# ML estimates for known or invented materials

[ML-r²SCAN+rVV10 with HSE06 band edges] cubic ZrMo₂(111) on top of rhombohedral Bi₂Te₃(0001) (remark: this method failed a lab check): electron barrier = -0.5 eV
[ML-r²SCAN+rVV10 with HSE06 band edges] cubic Rh(100) on top of tetragonal CdZnTe₂(001) [zincblende (100)] (remark: this method failed a lab check): electron barrier = 1.0 eV